Machine-learning estimates, not calculations

{"formula": "R3̄m calcium cyanamide (112̄0)/R3̄m RbSmO₂(0001)", "xc": "ML-r2SCAN+rVV10", "work of separation [J/m²]": 0.2}
{"formula": "P4₁32 Ta₃Al₂C(100)/Im3̄m lithium(100)", "xc": "ML-r2SCAN+rVV10", "work of separation [J/m²]": 2.5}
{"formula": "Pm3̄m VTc(100)/P3̄m1 BaMg₂P₂(101̄1)", "xc": "ML-r2SCAN+rVV10", "remark": "this method failed a lab check: work of separation", "work of separation [J/m²]": 2.1}
{"formula": "Pm3̄n V₃Ge(111)/Fm3̄m potassium hexachloropalladate(IV) (111)", "xc": "ML-r2SCAN+rVV10", "remark": "this method failed a lab check: work of separation", "work of separation [J/m²]": 2.4}
{"formula": "R-3m CuRhO2(10-11) on F-43m TiPtGe(100)", "xc": "ML-r2SCAN+rVV10", "work of separation [J/m²]": 3.5}
{"formula": "R3m GeTe(11-20) on Pnma GdAlO3(100)", "xc": "ML-r2SCAN+rVV10", "work of separation [J/m²]": 0.5}
{"formula": "Im3̄m vanadium(100)/P2₁/m tantalum triselenide (001)", "xc": "ML-r2SCAN+rVV10", "work of separation [J/m²]": 2.9}
{"formula": "P6₃/mmc terbium(0001)/P6₃/mmc osmium(0001)", "xc": "ML-r2SCAN+rVV10", "work of separation [J/m²]": 4.2}
{"formula": "Pmmn ruthenium diboride (110)/Cmcm hafnium digermanide (010)", "xc": "ML-r2SCAN+rVV10", "work of separation [J/m²]": 3.2}
{"formula": "P-6m2 MoP(10-11) on Fm-3m NaBr(110)", "xc": "ML-r2SCAN+rVV10", "remark": "this method failed a lab check: work of separation", "work of separation [J/m²]": 0.7}
{"formula": "Pm3̄m HoRh(110)/Fm3̄m yttrium monoselenide (100)", "xc": "ML-r2SCAN+rVV10", "work of separation [J/m²]": 1.5}
{"formula": "P2₁/m hexaindium heptasulfide (100)/F4̄3m gallium arsenide (110)", "xc": "ML-r2SCAN+rVV10", "work of separation [J/m²]": 0.9}